# Learned estimates of DFT results for possibly hypothetical materials (not simulated directly)

Calculations on ordered La2Gd2Sr2Zr0.5Ti0.5O10 (P-1) with ML-r2SCAN+U, with HSE06's ε∞ yield a static k value of 32.8.
With ML-hybrid DFT (HSE06), we obtain for the (01-18) surface of CsGaO2 (R-3m) (from the bulk band edges) an E_vac − E_VBM of 4.52 eV.
Calculations on a CdRu electrode on SiO2 with ML-DFT (r2SCAN) (remark: a learned potential made the glass) yield a work of separation W_sep without relaxation of 0.20 J m-2.
Calculations on the (1 1 0) CoAlSi surface (F-43m) with ML-DFT (r2SCAN) yield a surface formation energy of 1.75 J m-2.
Calculations on Ca2Ga3C (Cm) with ML-DFT (r2SCAN) yield a predicted bandgap of 0.00 eV.
With ML-r2SCAN+rVV10 with HSE06 band edges, we obtain for the point defect Li_{Mg} in ordered Mg0.25Cd0.75Te (P-43m) (remark: further charges may be stable) an acceptor level (0/1-) above E_v of 0.12 eV.
With ML-DFT (r2SCAN), we obtain for Pt4Be3B3 (Im-3m) a modulus of rigidity (G) of 50 GPa.
Calculations on Zr3CoNiRhAl3 (P-6) with ML-DFT-PBEsol yield a modulus of rigidity (G) of 65 GPa.